Surrogate-model predictions for real and hypothetical materials:

Formula & Theory & Specific interface energy γ$_{i}$ [J m⁻²] \\
\hline
Er$_{5}$Si$_{3}$/ZnSe(001) & ML-r²SCAN & -1.29 \\
TiSi on 6H-SiC(0001) & ML-r²SCAN & 2.04 \\
LaPd$_{5}$/CdTe(110) & ML-r²SCAN & -0.15 \\
ZrBi/Cd$_{2}$SeTe(001) & ML-r²SCAN & -0.08 \\